Task: estimate the ML-r²SCAN+rVV10 with HSE06 band edges result for LaCuOSe(102) grown on Ca$_3$SiO(110).
Answer: barrier height for holes going from LaCuOSe to Ca$_3$SiO -1.81 eV

Task: estimate the ML-r2SCAN meta-GGA result for monoclinic Cs$_4$Ge$_2$Hg$_3$Se$_{12}$Zn$_3$ [C2/c, monoclinic] (temperature: 300).
Answer: directionally averaged lattice thermal conductivity κ$_l$ at 300 K for a monoisotopic composition (Peierls–Boltzmann equation, r2SCAN) 0.301 W m-1 K-1

Task: estimate the ML-r2SCAN meta-GGA result for tetragonal Ga$_6$NiPd$_2$Sc$_6$V [P4/nmm, tetragonal].
Answer: ħω_p 2.41 eV

Task: estimate the ML-r2SCAN meta-GGA result for orthorhombic Cl$_4$EuLa$_3$O$_4$ [Pmm2, orthorhombic].
Answer: total (electronic + ionic) dielectric constant 18.9